Surrogate-model predictions

According to ML-HSE06, Crᵢ–Fᵢ in monoclinic zirconia in P2₁/c has a binding energy Eb for Crᵢ⁺¹ + Fᵢ⁻¹ -> (Crᵢ–Fᵢ)⁰ (isolated defects minus complex) of 0.48 eV.